Surrogate-model predictions

ML-estimated HSE predicts that Cl at the O position complexed with a vacancy on the O sublattice (Cl_O–V_O) in c-indium oxide has a pair binding energy for Cl_O (q = +1) + V_O (q = +2) → (Cl_O-V_O) (q = +3) (positive means attraction) of -0.49 eV.
estimated HSE predicts that I at the O position complexed with interstitial F (I_O–F_i) in cassiterite (tin dioxide) (remark: shallow levels aren't counted) has a trap level Et − Ev (4+/2+) of 0.07 eV.
ML-HSE predicts that antisite B on the N sublattice complexed with interstitial Mn (B_N–Mn_i) in h-boron nitride (No. 194) has a pair binding energy for B_N (q = 0) + Mn_i (q = +1) → (B_N-Mn_i) (q = +1) (positive means attraction) of 3.65 eV.
estimated HSE gives Si at the O position complexed with Sr at the Hf position (Si_O–Sr_Hf) in baddeleyite-type hafnium oxide (remark: shallow levels aren't counted) a trap level Et − Ev (2-/3-) of 4.07 eV.
ML-predicted HSE gives La at the Sn position complexed with Y at the Sn position (La_Sn–Y_Sn) in α-tin monoxide (remark: shallow levels aren't counted) a trap level Et − Ev (2+/0) of 0.16 eV.
estimated HSE gives Cu at the Ga position complexed with Zr at the Ga position (Cu_Ga–Zr_Ga) in monoclinic gallium oxide a pair binding energy for Fermi level at the host's own trapped hole's level (positive means attraction) of -0.18 eV.
surrogate HSE predicts that N on O's site next to interstitial O in α-quartz SiO2 (P3221) has a pair binding energy for neutral defects (positive means attraction) of 2.02 eV.
ML-estimated HSE gives N on O's site next to interstitial Cu in wurtzite ZnO (P63mc) (remark: shallow levels aren't counted) a trap level Et − Ev (+/0) of 1.39 eV.
estimated HSE predicts that a vacancy of Si next to interstitial Mn in diamond cubic Si (Fd-3m) has a pair binding energy for neutral defects (positive means attraction) of 3.11 eV.
ML-predicted HSE gives In at the Si position complexed with interstitial Cu (In_Si–Cu_i) in 4H-silicon carbide a pair binding energy for neutral defects (positive means attraction) of 3.12 eV.
estimated r²SCAN predicts that diffusion of interstitial Sn in monoclinic zirconia (+2 charge state) has a migration barrier of 2.47 eV.
ML-estimated HSE predicts that Ge at the Al position complexed with interstitial K (Ge_Al–K_i) in theta-alumina (remark: shallow levels aren't counted) has a trap level Et − Ev (2+/0) of 4.46 eV.
surrogate r²SCAN gives diffusion of interstitial Pt in zinc-blende gallium antimonide (+2 charge state) a migration barrier of 0.77 eV.
ML-predicted HSE gives Be on Si's site next to Si on N's site in β-Si3N4 (P63/m) (remark: shallow levels aren't counted) a trap level Et − Ev (+/0) of 2.53 eV.
ML-estimated HSE predicts that Cl on N's site next to Sn on Ga's site in wurtzite GaN (P63mc) (remark: shallow levels aren't counted) has a trap depth Ec − Et (3+/+) of 1.07 eV.
ML-estimated HSE gives Re at the Al position complexed with a N interstitial (Re_Al–N_i) in w-aluminum nitride a pair binding energy for Re_Al (q = +1) + N_i (q = 0) → (Re_Al-N_i) (q = +1) (positive means attraction) of 2.3 eV.